Machine-learning estimates, not calculations

Task: estimate the ML-estimated HSE06 hybrid DFT result for a substitutional Se impurity at the O site neighboring a substitutional Te impurity at the O site in α-Al<sub>2</sub>O<sub>3</sub> in R-3c, no. 167.
Answer: pairing energy (positive if bound) for neutral defects 0.44 eV

Q: What does ML-HSE06 hybrid DFT give for a substitutional Nb impurity at the Zr site neighboring a substitutional Ta impurity at the Zr site in monoclinic ZrO<sub>2</sub> in P2<sub>1</sub>/c, no. 14 (remark: shallow levels aren't counted)?
A: The donor ionization energy (+/0) is 0.98 eV.

Task: estimate the ML-estimated r2SCAN meta-GGA result for diffusion of interstitial Fe in rutile GeO<sub>2</sub> in P4<sub>2</sub>/mnm, no. 136 (+2 charge state).
Answer: migration barrier 0.91 eV

Q: What does surrogate HSE06 hybrid DFT give for a substitutional Mg impurity at the Ga site neighboring a substitutional Sc impurity at the Ga site in GaP?
A: The pairing energy (positive if bound) for Fermi level at the conduction band minimum is 0.01 eV.

Q: What does ML-HSE06 hybrid DFT give for B on Hf's site next to Mg on Hf's site in HfZrO4 in Pc (an ordered alloy) (remark: shallow levels aren't counted)?
A: The acceptor ionization energy (0/-) is 1.27 eV.

Task: estimate the surrogate HSE06 hybrid DFT result for a substitutional Pt atom neighboring Na at an interstitial site in Ge.
Answer: pairing energy (positive if bound) for Pt<sub>Ge</sub><sup>×</sup> + Na<sub>i</sub><sup>•</sup> ⇌ (Pt<sub>Ge</sub>–Na<sub>i</sub>)<sup>•</sup> 0.24 eV

Task: estimate the ML-estimated HSE06 hybrid DFT result for Be on Hf's site next to interstitial Li in monoclinic HfO2 in P21/c.
Answer: pairing energy (positive if bound) for Be<sub>Hf</sub><sup>•</sup> + Li<sub>i</sub><sup>•</sup> ⇌ (Be<sub>Hf</sub>–Li<sub>i</sub>)<sup>••</sup> 0.99 eV

Q: What does ML-HSE06 hybrid DFT give for a substitutional Y impurity at the Hf site neighboring a vacant Hf site in hafnon (HfSiO<sub>4</sub>) (remark: shallow levels aren't counted)?
A: The acceptor ionization energy (0/-) is 1.22 eV.

Task: estimate the ML-predicted HSE06 hybrid DFT result for B on Ga's site next to interstitial F in β-Ga2O3 in C2/m.
Answer: pairing energy (positive if bound) for Fermi level at the host's own trapped hole's level 0.63 eV

Task: estimate the ML-predicted r2SCAN meta-GGA result for Cu migration by the vacancy mechanism in NiSi in Pnma (orthorhombic, on Si's site, paired with a vacancy of Si).
Answer: migration barrier 1.62 eV

Task: estimate the ML-HSE06 hybrid DFT result for a substitutional Na impurity at the In site neighboring Cu at an interstitial site in bixbyite In<sub>2</sub>O<sub>3</sub> in Ia-3, no. 206 (remark: shallow levels aren't counted).
Answer: (+/0) thermodynamic transition level above the valence band edge 1.21 eV

Q: What does ML-estimated HSE06 hybrid DFT give for Be at an interstitial site neighboring Cu at an interstitial site in 4H-SiC (remark: shallow levels aren't counted)?
A: The (3+/+) thermodynamic transition level below the conduction band edge is 1.92 eV.